FrLiBaPo2 (space group I-4m2) by ML-r2SCAN shifted to the HSE06 gap + SOC → ordinary index no at 589 nm (E ⊥ c) 2.87
caesium nickel bromide (space group P63/mmc) by ML-r2SCAN+U+rVV10 shifted to the HSE06 gap → ordinary index no at 589 nm (E ⊥ c) 1.92
AcRhTeO6 (space group P312) by ML-r2SCAN shifted to the HSE06 gap → ordinary index no at 589 nm (E ⊥ c) 2.11
Na2CaSrF6 (space group R3) by ML-r2SCAN+rVV10 shifted to the HSE06 gap → ordinary index no at 589 nm (E ⊥ c) 1.40
K4Pa3UN8 (space group R-3m) by ML-r2SCAN shifted to the HSE06 gap → ordinary index no at 589 nm (E ⊥ c) 2.44
ThSiO4 (space group I41/amd) by ML-r2SCAN shifted to the HSE06 gap → ordinary index no at 589 nm (E ⊥ c) 1.84
BaNi2TeO6 (space group R3) by ML-r2SCAN+U shifted to the HSE06 gap → ordinary index no at 589 nm (E ⊥ c) 2.01
BaV2S6 (space group P-31m) by ML-r2SCAN shifted to the HSE06 gap → ordinary index no at 589 nm (E ⊥ c) 3.50